These calculated values have been blurred a little, so none is exact

{"compound": "monoclinic HfO2", "space_group": "P2_1/c", "system": "Ba atom occupying a Hf lattice site adjacent to a S atom occupying an O lattice site", "method": "approximate HSE06", "charge-state transition level (0/2−) referenced to the VBM [eV]": 2.25}